These calculated values have been blurred a little, so none is exact

compound	case	method	binding energy of the complex formed via N_O(0) + Li_i(+1) → N_O–Li_i(+1) [eV]
α-quartz SiO2	N on O's site next to interstitial Li	approximate HSE06	0